Estimated by a model fitted to DFT

Task: estimate the surrogate r²SCAN+rVV10 result for P63/mmc Mg(10-11) on Pm-3m FeCo(110).
Answer: work of separation 2.73 J/m²

Q: What does surrogate r²SCAN+rVV10 give for titanium hydride (101) grown on ditantalum nitride (0001)?
A: The work of separation is 4.37 J/m².

Task: estimate the surrogate r²SCAN+rVV10 result for RbErO2(10-14) grown on strontium tungstate (112).
Answer: work of separation 0.88 J/m²

Task: estimate the surrogate r²SCAN+rVV10 result for thorium monotelluride (110) grown on ruthenium ditelluride (110) (remark: this method failed a lab check: work of separation).
Answer: work of separation 2.15 J/m²

Task: estimate the surrogate r²SCAN+rVV10 result for scandium digermanide (010) grown on gold(110).
Answer: work of separation 2.62 J/m²

Task: estimate the surrogate r²SCAN+rVV10 result for iridium(100) grown on sodium bromide (100) (remark: this method failed a lab check: work of separation).
Answer: work of separation 0.53 J/m²

Q: What does surrogate r²SCAN+rVV10 give for TlErS2(0001) grown on cubic zinc sulfide (111)A?
A: The work of separation is 0.3 J/m².

Task: estimate the surrogate r²SCAN+rVV10 result for Sr3As4(110) grown on Na3AgO2(110).
Answer: work of separation 1.13 J/m²

Q: What does surrogate r²SCAN+rVV10 give for tantalum disilicide (10-11) grown on ZnO2H2(001) (remark: this method failed a lab check: work of separation)?
A: The work of separation is 1.54 J/m².

Q: What does surrogate r²SCAN+rVV10 give for neodymium hexaboride (111) grown on iridium(110)?
A: The work of separation is 3.51 J/m².

Task: estimate the surrogate r²SCAN+rVV10 result for Pm-3m Ca3PN(110) on Fm-3m Rb2PtCl6(110).
Answer: work of separation 1.11 J/m²

Task: estimate the surrogate r²SCAN+rVV10 result for holmium(0001) grown on magnesium heptaboride (001) (remark: this method failed a lab check: work of separation).
Answer: work of separation 3.66 J/m²